A fitted model's guesses for real and hypothetical materials (not calculations)

We ran ML-DFT-r2SCAN on a Re/3C-SiC(100) Schottky contact and found that its interface energy per unit area is 2.19 J m-2.

We ran ML-DFT-HSE06 on the (010) surface of orthorhombic tin sesquiselenide (No. 62) (from the bulk band edges) and found that its E<sub>vac</sub> − E<sub>VBM</sub> is 5.12 eV.

When Vac<sub>Co</sub>[0] in monoclinic Zr<sub>3</sub>Co<sub>3</sub>Si (No. 12) (Co-rich chemical potentials) is calculated with ML-DFT-r2SCAN, the formation energy E<sub>f</sub> is 1.21 eV.

We ran ML-DFT-r2SCAN on zinkosite (zinc sulfate) (T = 300 K) and found that its k<sub>L</sub> (no isotope scattering) is 1.83 W/m·K.

When the (010) surface of Bi2Ge4Se7 (Cm) is calculated with ML-DFT-r2SCAN, the E<sub>vac</sub> − E<sub>VBM</sub> is 5.06 eV.

When La<sub>2</sub>SiO<sub>5</sub>(010) on BaO<sub>2</sub>(110) is calculated with ML-r2SCAN+rVV10 (remark: this method failed a lab check), the separation work is 0.76 J m-2.

When As<sub>Te</sub> in tetragonal CdAl<sub>2</sub>Te<sub>4</sub> (No. 82) is calculated with ML-DFT-HSE06 (remark: further charges may be stable), the acceptor level (0/1-) above E<sub>v</sub> is 0.67 eV.

When monoclinic MnAg<sub>3</sub>Sn<sub>5</sub>BPt<sub>3</sub> (No. 12) is calculated with ML-DFT-r2SCAN, the estimated energy band gap is 0.00 eV.